All results below come from a machine-learned surrogate that estimates what the named method would give; none is a calculation or measurement. Some random noise has been added.

For reference, the ML-r2SCAN work of adhesion (energy per area to part the interface into relaxed surfaces, leaving the impurity where the energy is lower) for TiAl(101) bonded to tetragonal zirconia-type HfO2(001) with B at a coverage of 1/2 ML in between (remark: not checked against measurements) is about 1.2 J/m2.
In the case of In(101)/ScB2(10-11) (aluminium diboride structure) with 9.6 atoms/nm² of F between film and substrate (remark: this method has passed no lab check, and failed one on pairs that react), the work of separation from ML-r2SCAN+rVV10 is 0.56 J/m².
For Al2O3(100) (β-gallia structure) covered first with P at 8.4 atoms per nm² and then with In(101) (remark: not checked against measurements), ML-r2SCAN gives the work of separation (relaxed separated slabs minus the joined interface, per unit area, with the impurity on its preferred side) as about 0.11 J/m².
The interfacial work of separation (both surfaces relaxed, impurity retained by the one that binds it more strongly) for Sr2TiO4(001) (K2NiF4 structure) covered first with 1.1e15 B atoms per square centimetre and then with Rh(111) (remark: this method failed a lab check: a work of adhesion's change between two substrates), according to ML-r2SCAN+rVV10, is 2.8 J/m2.
For Cd(0001) in contact with CoSi(110) (FeSi structure) across an interface containing 11.1 atoms/nm² of Cl (remark: not checked against measurements), the relaxed work of separation (impurity left on the energetically preferred surface) at the ML-r2SCAN level of theory is about 0.7 J/m².
Density functional theory with ML-r2SCAN+rVV10 puts the interfacial work of separation for CuPd(110)/SiO2(111) (α-cristobalite structure) with H at an areal density of 4.8 nm^-2 between film and substrate (remark: this method failed a lab check: a work of adhesion's change between two substrates) at 0.6 J/m².
For the TiAl(101)/rock salt-type LiCl(110) boundary decorated with 1.3e15 atoms/cm² of C (remark: this method failed a lab check: a work of adhesion's change between two substrates), the work of separation expected from ML-r2SCAN+rVV10 is 0.8 J/m².
This section concerns the interface between Ag(111) and matlockite-type LaOBr(001) containing S impurities at 8.2e14 cm⁻² (remark: this method failed a lab check: a work of adhesion's change between two substrates), whose relaxed film-substrate work of separation in ML-r2SCAN+rVV10 is 0.2 J/m2.
The short answer is that the ML-r2SCAN relaxed separation energy per unit area for the Ba(110)/bixbyite-type Sc2O3(110) stack with Cl at a coverage of 1.12 ML between the layers (remark: not checked against measurements) is 1.1 J/m².
For the relaxed work of separation of Nb-ended aluminium diboride-type NbB2(0001) covered first with Ti at 0.71 monolayer coverage and then with Pb(111) (remark: not checked against measurements), ML-r2SCAN yields 2.32 J/m2.
Checked the ML-r2SCAN interfacial work of separation for an overlayer of Nb(110) on TiO2-ended BaTiO3(001) (cubic perovskite structure) with S at 3/4 monolayer coverage at the buried interface (remark: not checked against measurements) and got about 0.3 J/m².
The ML-r2SCAN data give the relaxed work of separation (impurity left on the energetically preferred surface) for Cr(110) deposited over Mn at 0.58 monolayer coverage on C-ended tungsten carbide-type WC(0001) (remark: not checked against measurements) as 4.45 J/m2.
Using ML-r2SCAN, we find that the interfacial work of separation for W(110) in contact with MgO(001) (rock salt structure) across an interface containing N at an areal density of 11.4 nm^-2 (remark: not checked against measurements) is 0.5 J/m2.
The relaxed adhesion energy (work per area to split the interface, minimized over which surface keeps the impurity) for the Ta(110)-on-Al2O3(11-20) (corundum structure) interface carrying N at an areal density of 14.1 nm^-2 (remark: not checked against measurements), according to ML-r2SCAN, is about 1.5 J/m².
